Estimates, from a fitted model

Columns: ML-estimated band gap [electron volts]; ML-estimated bulk modulus [gigapascals]
Cd3 S7 Zr2: 1.93, 65
Cd0.792Hg0.008In2.1Ag0.1Te4: 1.00, 27.6
Au0.8Ag0.2Se: 0.60, 39.1
MgCl₁.₄I₀.₆: 6.12, 21.6
Au2 Ge1 K2 S4: 2.89, 18.3
NaZnBO3: 3.24, 67
SnTe0.75O0.25: 0.35, 33.0
Cu1 Li2 O4 V1: 1.95, 82
KZrAgO3: 3.43, 83
Na2HgSnS4: 2.37, 26.5
Pb₀.₂₄Sn₀.₇₆Se: 0.44, 43.9
In0.7Ga0.3As0.5P0.5: 1.21, 68
Ga1 Se3 Si1: 2.15, 37.7
CoPO: 0.86, 189
LiEu4(BSb2)3 (space group Im-3m): 0.46, 45.8
Ga₁.₈Cu₀.₁Se₂.₉: 1.97, 44.2